Estimates for ideal, clean interfaces

* Cmcm CrB(021) on P6/mmm YSi2(10-11): ML-r²SCAN+rVV10 work of separation per unit area 3.7 J m-2
* ScAlCO (01-12)/RuIn3 (001) junction: ML-r²SCAN+rVV10 work of separation per unit area 1 J m-2
* Nb3Sn (111)/TiRe (111) junction: ML-r²SCAN+rVV10 work of separation per unit area 6.2 J m-2
* Na (110)/K3OI (100) junction: ML-r²SCAN+rVV10 (remark: this method failed a lab check: work of separation) work of separation per unit area 0.4 J m-2
* TiSi2 (021) [Cmcm]/LaPt2 (110) junction: ML-r²SCAN+rVV10 work of separation per unit area 3.2 J m-2
* cubic GeTe (100)/LiCl (100) junction: ML-r²SCAN+rVV10 work of separation per unit area 0.2 J m-2
* Hf (10-11)/Ta2Ni (110) junction: ML-r²SCAN+rVV10 work of separation per unit area 4.4 J m-2
* La (111) on a CaO (001) substrate: ML-r²SCAN+rVV10 (remark: this method failed a lab check: a work of adhesion's change between two substrates) interface separation energy 0.8 J m-2
* SrPd5 (0001)/Ni3N (0001) junction: ML-r²SCAN+rVV10 work of separation per unit area 3.9 J m-2
* TiN (001) on a SrMoO3 (110) substrate: ML-r²SCAN+rVV10 (remark: this method has passed no lab check, and failed one on pairs that react) interface separation energy 1.3 J m-2
* Nb3Au (110)/Lu2WO6 (001) junction: ML-r²SCAN+rVV10 (remark: this method failed a lab check: work of separation) work of separation per unit area 3.6 J m-2
* CaAl4O7 (100)/GdAlO3 (110) junction: ML-r²SCAN+rVV10 work of separation per unit area 2.6 J m-2